These calculated values have been blurred a little, so none is exact.

We consider Na on Mg's site next to Ti on Mg's site in MgO (Fm-3m), for which the approximate HSE06 binding energy (positive if they attract) (between neutral defects) is about 5.37 eV.
For the W_Hf–Y_Hf center in ordered Hf0.5Zr0.5O2 (No. 7, atomically ordered alloy), the approximate HSE06 binding energy (positive if they attract) (between neutral defects) is 3.28 eV.
Using approximate HSE06, we find that the binding energy (positive if they attract) (between neutral defects) for B on Si's site next to interstitial Ni in diamond cubic Si (Fd-3m) is 0.4 eV.
Density functional theory with approximate HSE06 puts the binding energy (positive if they attract) (between neutral defects) for C on O's site next to Ga on In's site in bixbyite In2O3 (Ia-3) at about 1.09 eV.
The binding energy (positive if they attract) (between neutral defects) for B on Ge's site next to Si on Ge's site in diamond-cubic Ge (Fd-3m), according to approximate HSE06, is about -0.22 eV.
Result for Cl on O's site next to In on Ga's site in β-Ga2O3 (C2/m), approximate HSE06 level, binding energy (positive if they attract) (between neutral defects): 0.1 eV.
The approximate HSE06 number for the binding energy (positive if they attract) (between neutral defects) of the Be_Al–O_As center in zinc-blende aluminum arsenide is about 1.9 eV.
With the approximate HSE06 functional, the binding energy (positive if they attract) (between neutral defects) for the Nb_Hf–Zr_Hf center in m-hafnium oxide works out to -0.3 eV.
We consider the C_Si–Zr_Si center in low quartz (silica), for which the approximate HSE06 binding energy (positive if they attract) (between neutral defects) is 0.92 eV.
